## orthorhombic Al2Mo3N6 (space group No. 63)
ML-DFT (r2SCAN) results
cohesive energy: 5.73 eV/atom

## tetragonal Sr2AuIn7 (space group No. 99)
ML-DFT (r2SCAN) results
interband ε2 (2 eV): 26.0

## triclinic Rb2Al2O(AsO4)2 (space group No. 2)
ML-hybrid DFT (HSE06) results
reflectance below the gap: 0.0455

## Ba2Fe3La (space group R-3m)
ML-DFT (r2SCAN) results
size of the spin polarisation at Fermi level: 1.1 %